ML estimates (not first-principles results):

Fr6HgO4 (P63mc) / ML-hybrid DFT (HSE06) / refr. index: 1.94
LaZnAl<sub>5</sub>O<sub>10</sub> (P2<sub>1</sub>/c) / ML-hybrid DFT (HSE06) / refr. index: 1.76